Rough figures, taken from calculations and perturbed at random.

For reference, the approximate r2SCAN meta-GGA lowest energy found at a separation of 5.39 Å relative to the nearest-neighbor pair (charge state +2) for Cl on S's site next to Cl on S's site in zinc-blende ZnS (F-43m) is about -0.12 eV.
What does approximate HSE06 hybrid DFT give for the pairing energy (EF at midgap, positive = bound) of the Ga-Sn pair (Ga_As–Sn_Ga) in zinc-blende gallium arsenide (F4̄3m) (remark: Ga_As–Sn_Ga(-1) can rearrange into a lower defect)? 0.9 eV.
System: the Sc-Ta pair (Sc_Hf–Ta_Hf) in monoclinic HZO (Pc, an ordered alloy); functional: approximate HSE06 hybrid DFT; pairing energy (neutral defects, positive = bound): 4.05 eV.
Our approximate r2SCAN meta-GGA estimate of the energy barrier for three-dimensional migration for Ca migration by the vacancy mechanism in ZnS (F-43m, zinc-blende, on Zn's site, paired with a vacancy of Zn, charge -2) (remark: The r2SCAN search in 216 sites also met a path whose top is at only about 1.3 eV) is about 1.5 eV.
Within the approximate r2SCAN meta-GGA approximation, the work of separation W_sep without relaxation for a Co₃Ti/HfO₂ gate stack (remark: a learned potential made the glass) takes the value about 3.0 J/m^2.
With the approximate HSE06 hybrid DFT functional, the pairing energy (neutral defects, positive = bound) for the vacancy-H pair (Vac_S–Hᵢ) in tungstenite (tungsten disulfide) (P6₃/mmc) works out to about 2.01 eV.
At the approximate r2SCAN meta-GGA level, the dopant energy on the As sublattice deep inside GaAs, relative to the primary interface site for Te in place of As at the interface of In0.25Ga0.75As on GaAs(001) (1.56×10¹⁴ per cm²) is 0.1 eV.
Method: approximate r2SCAN+rVV10 with HSE06 band edges; property: Ec − EF at the interface; structure: ScAl₃ (100) (Pm3̄m) on BaSrTi₂O₆ (110) (I4mm) [perovskite (100)] (remark: this method failed a lab check: a barrier's change between two metals on one substrate); value: 0.05 eV.
